Estimated by a model fitted to DFT

Calculations on Sb on Si's site next to interstitial F in 4H-SiC in P63mc with ML-predicted HSE06 (remark: shallow levels aren't counted) yield a +2/0 charge-state transition energy above the VBM of 0.41 eV. Calculations on the nearest-neighbour pair of a single B atom replacing Hf and interstitial Be in monoclinic HfO2 in P21/c with estimated HSE06 (remark: shallow levels aren't counted) yield a thermodynamic charge transition level (+3/+2) from the valence band of 0.21 eV. With surrogate r2SCAN, we obtain for interstitial O diffusion in AlN in P63mc (wurtzite, charge +2) a migration barrier of 2.09 eV. Calculations on a complex of a tungsten atom occupying a gallium site and a vacancy on the gallium site in wurtzite GaN in P63mc with estimated HSE06 (remark: shallow levels aren't counted) yield a thermodynamic +2/+1 level above the valence band of 0.61 eV.